Predictions of a model fitted to DFT for possibly hypothetical materials (not first-principles results)

1. amorphous SiO2/HfO2 with a mixed-oxide dipole layer (50% Ta, 50% Sr): ML-r2SCAN (remark: a learned potential made the glass; this method failed a lab check; the HfO2 is largely crystalline) threshold voltage shift -0.656 V
2. Sn5Bi17O23(PO4)5 [#8]: ML-r2SCAN hole effective mass 5.6 m0
3. Mn10Cu18Ag27Ge5 [#123]: ML-r2SCAN intraband plasma frequency 4.55 eV
4. VPd3 on GaAs(110): ML-r2SCAN with HSE06 band edges (remark: this method failed a lab check) n-type SBH 0.66 eV
5. Hf3ZrZn2 [P4mm]: ML-r2SCAN B0 115 GPa
6. Li4CdZnSn2Se8 [#111]: ML-r2SCAN isotropic average of the lattice thermal conductivity tensor at room temperature without isotopic disorder (phonon Boltzmann equation, r2SCAN meta-GGA) 5.2 W/(m K)
7. (20-21) CoAu3 surface [#194]: ML-r2SCAN γ_surf 0.99 J/m2
8. Hf0.72Mg0.28OxNy glass (N/(N+O) = 0.31): ML-r2SCAN with HSE06's shift (remark: a learned potential made the glass; this method failed a lab check) estimated Tauc band gap 3.74 eV
9. crystalline PtTi on amorphous HfO2: ML-r2SCAN (remark: a learned potential made the glass; this method failed a lab check) effective gate work function φm,eff 3.95 eV
10. BaTi5Se11 [#14], Pr-for-Ba substitution (PrBa): an ML model of the study of a defect (r2SCAN, against HSE06's band edges) (remark: further charges may be stable) defect formation enthalpy at mid-gap EF under the growth conditions most favourable to the defect 0.20 eV
11. Co2Ge5Pt [#193]: ML-r2SCAN intraband plasma frequency 4.11 eV
12. NbNi5Be2 [Pmc21]: ML-r2SCAN B0 208 GPa
13. Hg0.125Mg0.875S/GaAs heterostructure grown on GaAs(001): ML-HSE06+SOC (remark: this method failed a lab check) barrier height for holes going from the first layer to the second layer -2.04 eV
14. film of antifluorite Li2O(111) on rhombohedral InF3(01-12): ML-r2SCAN+rVV10 with HSE06 band edges barrier height for holes going from the film to the substrate 5.09 eV
15. (0 1 0) SrNi2YO4 surface [#57]: ML-r2SCAN γ_surf 1.09 J/m2
16. MgZn3Te4 [P1]: ML-r2SCAN and r2SCAN+rVV10 ε∞ 7.00
17. Pt(111)–wolframite-structured InTaO4(−111) interface: ML-r2SCAN+rVV10 with HSE06 band edges n-type SBH 2.63 eV
18. TmCo12B6 [#166]: ML-r2SCAN orientation-averaged linear expansion coefficient α(300 K) 9.1 ×10⁻⁶ K⁻¹
19. amorphous Ga52Ta37La11 oxide: ML-r2SCAN (remark: a learned potential made the glass) formation energy per atom -2.74 eV atom⁻¹
20. amorphous Mg48Si31Al14Ta7 oxide: ML-r2SCAN (remark: a learned potential made the glass) estimated gap with tail states 4.20 eV
21. Ba2Y2ZnTe2O12 [#148]: ML-r2SCAN+U and HSE06 εs 14.8
22. ZnMnCr4Te8 [C2/c]: ML-r2SCAN ε∞ 14.2
23. Hf5P4 [I4/m]: ML-r2SCAN+rVV10 B0 127 GPa
24. C17H16O2 [P-1]: ML-r2SCAN+rVV10 estimated band-gap energy 2.88 eV